Values estimated by a neural network for materials that may not exist (not calculations).

* cubic Nb3Se(111) slab (Fm-3m): an ML model of the study of adsorption in HSE06 (starting from r2SCAN's structures) E_ads(O) from HSE06 -2.14 eV
* tetragonal CVZn(001) slab (I4/mmm): an ML model of the study of adsorption in HSE06+D4 (starting from r2SCAN's structures) adsorption energy ΔE_N calculated with HSE06+D4 0.17 eV
* rhombohedral IrNi(0001) slab (R-3m): ML-r²SCAN E_ads(H) from r2SCAN -0.62 eV
* rhombohedral AlFe2Ir2(01-15) slab (R-3m): ML-RPBE RPBE adsorption energy of HCOO -1.27 eV